# Output of a DFT surrogate for known or invented materials (not first-principles results)

Formula & Theory & Specific interface energy γ_i [J/m^2] \\
\hline
MgY on InP(110) & ML-r²SCAN & -2.24 \\
NiSi deposited on H-terminated diamond(111) & ML-r²SCAN & 0.84 \\
V3Pd deposited on Cd2SeTe(110) & ML-r²SCAN & 0.93 \\
Mg2Au deposited on AlN(10-10) & ML-r²SCAN & 1.65 \\
WRh3 on Si(111), with segregated Mg & ML-r²SCAN & -0.78 \\
LaZn5 deposited on InGaP2(110) & ML-r²SCAN & 0.09 \\
ErPt2 on Ge(111) & ML-r²SCAN & 0.29 \\
MoNi4 deposited on SiGe(110) & ML-r²SCAN & -0.22 \\
ZrPt3 deposited on CdSe(10-10) & ML-r²SCAN & 1.06 \\
IrSi deposited on InP(110) & ML-r²SCAN & 1.23 \\
VRh3 on CdZnTe2(110) & ML-r²SCAN & 0.96 \\
ZrPt3 deposited on GaAs(110) & ML-r²SCAN & 0.92 \\
TiAl3 deposited on GaSb(110) & ML-r²SCAN & 1.13 \\
HfGa2 on Si(110) & ML-r²SCAN & 0.84 \\
MoNi4 deposited on ZnSe(001) & ML-r²SCAN & 1.41 \\
PdSn deposited on ZnO(10-10) & ML-r²SCAN & 1.25 \\